Estimates for ideal, clean interfaces

We ran ML-predicted r2SCAN+rVV10 on Ba$_{2}$ZrO$_{4}$(001) [I4/mmm] covered by MoC(10$\bar{1}$0) [P$\bar{6}$m2] (remark: this method failed a lab check: work of separation) and found that its work of separation is 0.79 J/m².
When Ir$_{2}$Si(001) [Pnma] covered by Cu(111) [Fm$\bar{3}$m] is calculated with ML-predicted r2SCAN+rVV10, the work of separation is 3.35 J/m².
When AlSb(110) [F$\bar{4}$3m] covered by Cu$_{2}$HgSiTe$_{4}$(110) [I$\bar{4}$2m] is calculated with ML-predicted r2SCAN+rVV10, the work of separation is 0.73 J/m².
We ran ML-predicted r2SCAN+rVV10 on YIr$_{2}$(100) [Fd$\bar{3}$m] covered by Cu$_{3}$Au(100) [Pm$\bar{3}$m] and found that its work of separation is 3.89 J/m².
We ran ML-predicted r2SCAN+rVV10 on IrO$_{2}$(110) (rutile type) with a W(110) overlayer (remark: this method has passed no lab check, and failed one on pairs that react) and found that its work of separation is 4.22 J/m².
We ran ML-predicted r2SCAN+rVV10 on Zn(0001) [P6$_{3}$/mmc] covered by MoB(001) [I4$_{1}$/amd] and found that its work of separation is 2.51 J/m².
When ZrSi$_{2}$(021) [Cmcm] covered by LaNi$_{2}$(100) [Fd$\bar{3}$m] is calculated with ML-predicted r2SCAN+rVV10, the work of separation is 3.09 J/m².
We ran ML-predicted r2SCAN+rVV10 on Ta$_{2}$B(211) [I4/mcm] covered by Ru(0001) [P6$_{3}$/mmc] and found that its work of separation is 5.72 J/m².
When CdF$_{2}$(111) (fluorite type) with a Cd(0001) overlayer is calculated with ML-predicted r2SCAN+rVV10 (remark: this method failed a lab check: a work of adhesion's change between two substrates), the work of separation is 0.61 J/m².
When LaTe(100) [Fm$\bar{3}$m] covered by LaMg(100) [Pm$\bar{3}$m] is calculated with ML-predicted r2SCAN+rVV10, the work of separation is 1.05 J/m².
We ran ML-predicted r2SCAN+rVV10 on Pbam Y4C5(110) on P4/mmm FePt(100) and found that its work of separation is 2.96 J/m².
When Ta(110) [Im$\bar{3}$m] covered by Pt$_{2}$Si(100) [I4/mmm] is calculated with ML-predicted r2SCAN+rVV10, the work of separation is 4.47 J/m².
When NdS(100) [Fm$\bar{3}$m] covered by Hf$_{5}$Si$_{3}$(0001) [P6$_{3}$/mcm] is calculated with ML-predicted r2SCAN+rVV10, the work of separation is 1.88 J/m².
We ran ML-predicted r2SCAN+rVV10 on VTc(110) [Pm$\bar{3}$m] covered by SmRh(110) [Pm$\bar{3}$m] and found that its work of separation is 3.68 J/m².
We ran ML-predicted r2SCAN+rVV10 on V$_{3}$Sb(111) [Pm$\bar{3}$n] covered by TbZn(100) [Pm$\bar{3}$m] and found that its work of separation is 3.4 J/m².
We ran ML-predicted r2SCAN+rVV10 on hexagonal BaNiO3(10-10) on orthorhombic As2SO6(001) and found that its work of separation is 0.56 J/m².
When Pb(100) [Fm$\bar{3}$m] covered by ScPt(110) [Pm$\bar{3}$m] is calculated with ML-predicted r2SCAN+rVV10, the work of separation is 1.53 J/m².
When NbP(101) [I4$_{1}$md] covered by ZrTe$_{3}$(001) [P2$_{1}$/m] is calculated with ML-predicted r2SCAN+rVV10, the work of separation is 1.41 J/m².
When P6222 NbGe2(0001) on P63/mmc Na3P(10-10) is calculated with ML-predicted r2SCAN+rVV10 (remark: this method failed a lab check: work of separation), the work of separation is 1.07 J/m².
When Zr$_{3}$O(10$\bar{1}$1) [R$\bar{3}$c] covered by Al(111) [Fm$\bar{3}$m] is calculated with ML-predicted r2SCAN+rVV10, the work of separation is 2.83 J/m².
We ran ML-predicted r2SCAN+rVV10 on Fm-3m NiSi2(111) on P63/mmc K3Sb(0001) (remark: this method failed a lab check: work of separation) and found that its work of separation is 0.85 J/m².
When Ca$_{2}$GeO$_{4}$(100) [Pnma] covered by YN(100) [Fm$\bar{3}$m] is calculated with ML-predicted r2SCAN+rVV10, the work of separation is 1.04 J/m².
We ran ML-predicted r2SCAN+rVV10 on BaMgF$_{4}$(010) [Cmc2$_{1}$] covered by Ba$_{2}$ZrO$_{4}$(001) [I4/mmm] and found that its work of separation is 0.73 J/m².
We ran ML-predicted r2SCAN+rVV10 on Nb-terminated NbB$_{2}$(0001) (aluminium diboride type) with a Ti(0001) overlayer (remark: this method has passed no lab check, and failed one on pairs that react) and found that its work of separation is 4.87 J/m².